Surrogate-model predictions

With surrogate DFT-HSE06, we obtain for the C-Fe pair (C_i–Fe_i) in beta-gallium sesquioxide (#12) a binding energy of the complex for C_i⁰ + Fe_i⁰ -> (C_i-Fe_i)⁰ (positive if bound) of 0.63 eV.